Task: estimate the ML-r²SCAN result for triclinic As2CSbSi4V16 (P1).
Answer: D(E_F) 0.60 per eV per atom